# Estimates from a network trained on simulations for known or invented materials

Calculations on the (101̄7) CaGd₅HCN₄ surface [R3̄m] with ML-r²SCAN yield a surface energy of 0.99 J m⁻².

Calculations on the (010) surface of Nb5MoSnTe [Pmm2] with ML-r²SCAN+rVV10 yield a surface energy of 2.19 J m⁻².